Estimated by a model fitted to DFT

P42/nmc Nb4O5(100) on Cmcm YSi(001) | ML-estimated r2SCAN+rVV10 | work of separation W_sep: 2.39 J/m²
film of ruthenium dioxide (100) (P4_2/mnm) on iron diselenide (001) (Pnnm) | ML-estimated r2SCAN+rVV10 (remark: this method failed a lab check: work of separation) | work of separation W_sep: 1.21 J/m²
film of tungsten carbide (10-10) (P-6m2) on magnesium(0001) (P6_3/mmc) | ML-estimated r2SCAN+rVV10 | work of separation W_sep: 2.75 J/m²
Im-3m Mo(110) on I4/mcm AgAuF4(101) | ML-estimated r2SCAN+rVV10 (remark: this method failed a lab check: work of separation) | work of separation W_sep: 2.99 J/m²
film of iridium oxide (110) (P4_2/mnm) on tantalum dioxide (110) (P4_2/mnm) | ML-estimated r2SCAN+rVV10 | work of separation W_sep: 2.88 J/m²
film of Sb2Te(0001) (P-3m1) on tin(101) (I4_1/amd) | ML-estimated r2SCAN+rVV10 | work of separation W_sep: 0.55 J/m²
P63/mmc Ti(0001) on P4/mbm YB4(110) | ML-estimated r2SCAN+rVV10 | work of separation W_sep: 4.54 J/m²
film of hafnium(0001) (P6_3/mmc) on SrPd5(10-10) (P6/mmm) | ML-estimated r2SCAN+rVV10 | work of separation W_sep: 5.04 J/m²
film of calcium metaniobate (100) (Pbcn) on hafnium oxide (210) (Pca2_1) | ML-estimated r2SCAN+rVV10 | work of separation W_sep: 1.79 J/m²
film of titanium silicon carbide (0001) (P6_3/mmc) on zinc selenide (111)A (F-43m) | ML-estimated r2SCAN+rVV10 (remark: this method failed a lab check: work of separation) | work of separation W_sep: 2.65 J/m²
film of bismuth(0001) (R-3m) on aluminum nitride (0001)B (P6_3mc) | ML-estimated r2SCAN+rVV10 (remark: this method failed a lab check: work of separation) | work of separation W_sep: 0.82 J/m²
film of aluminum phosphide (110) (F-43m) on CaCd2P2(0001) (P-3m1) | ML-estimated r2SCAN+rVV10 | work of separation W_sep: 0.8 J/m²
film of zirconium digermanide (010) (Cmcm) on dicobalt silicide (001) (Pnma) | ML-estimated r2SCAN+rVV10 | work of separation W_sep: 3.85 J/m²
film of scandium diboride (0001) (P6/mmm) on zinc oxide (0001)A (P6_3mc) | ML-estimated r2SCAN+rVV10 (remark: this method failed a lab check: work of separation) | work of separation W_sep: 5.1 J/m²
P-3m1 ZrTe2(0001) on P4/nmm ZrSiS(001) | ML-estimated r2SCAN+rVV10 | work of separation W_sep: 0.35 J/m²
film of Pd2B(110) (Pnnm) on aluminum fluoride (10-14) (R-3c) | ML-estimated r2SCAN+rVV10 (remark: this method failed a lab check: work of separation) | work of separation W_sep: 0.5 J/m²
film of HfRu(100) (Pm-3m) on strontium hafnate (001) (Pnma) | ML-estimated r2SCAN+rVV10 (remark: this method failed a lab check: work of separation) | work of separation W_sep: 2.47 J/m²
film of Ni3Ge(100) (Pm-3m) on tungsten carbide (10-10) (P-6m2) | ML-estimated r2SCAN+rVV10 | work of separation W_sep: 5.25 J/m²
film of magnesium tungstate (010) (P2/c) on indium germanate (010) (C2/m) | ML-estimated r2SCAN+rVV10 | work of separation W_sep: 0.75 J/m²
film of zirconium silicon sulfide (001) (P4/nmm) on platinum(II) sulfide (101) (P4_2/mmc) | ML-estimated r2SCAN+rVV10 (remark: this method failed a lab check: work of separation) | work of separation W_sep: 0.73 J/m²
film of vanadium aluminum carbide (0001) (P6_3/mmc) on bismuth oxyselenide (103) (I4/mmm) | ML-estimated r2SCAN+rVV10 (remark: this method failed a lab check: work of separation) | work of separation W_sep: 3.4 J/m²
film of nickel monoaluminide (110) (Pm-3m) on cadmium sulfide (100) (F-43m) | ML-estimated r2SCAN+rVV10 (remark: this method failed a lab check: work of separation) | work of separation W_sep: 1.59 J/m²
film of bismuth diselenide (10-1) (C2/m) on indium monoselenide (0001) (P6_3/mmc) | ML-estimated r2SCAN+rVV10 | work of separation W_sep: 0.25 J/m²
film of TiW(110) (Fd-3m) [bcc (110)] on bismuth(01-12) (R-3m) | ML-estimated r2SCAN+rVV10 | work of separation W_sep: 2.55 J/m²
film of gadolinium aluminate (100) (Pnma) on rubidium iodide (110) (Fm-3m) | ML-estimated r2SCAN+rVV10 | work of separation W_sep: 0.52 J/m²
Pm-3m UO3(110) on P-3m1 MgAl2C2(0001) | ML-estimated r2SCAN+rVV10 | work of separation W_sep: 1.32 J/m²
film of YPt2(111) (Fd-3m) on zirconium diboride (10-11) (P6/mmm) | ML-estimated r2SCAN+rVV10 | work of separation W_sep: 3.49 J/m²
Fm-3m Pt(100) on I-4 ZnAl2Se4(100) | ML-estimated r2SCAN+rVV10 (remark: this method failed a lab check: work of separation) | work of separation W_sep: 2.08 J/m²
film of tantalum hemicarbide (0001) (P-3m1) on TmMg(100) (Pm-3m) | ML-estimated r2SCAN+rVV10 | work of separation W_sep: 3.23 J/m²
Al(001) on SrMoO3(110) (cubic perovskite structure) | ML-estimated r2SCAN+rVV10 (remark: this method has passed no lab check, and failed one on pairs that react) | work of separation W_sep: 1.96 J/m²
film of titanium(10-11) (P6_3/mmc) on potassium sulfide (110) (Fm-3m) | ML-estimated r2SCAN+rVV10 (remark: this method failed a lab check: work of separation) | work of separation W_sep: 1.2 J/m²
film of rhenium(0001) (P6_3/mmc) on Ba3SnO(110) (Pm-3m) | ML-estimated r2SCAN+rVV10 | work of separation W_sep: 1.28 J/m²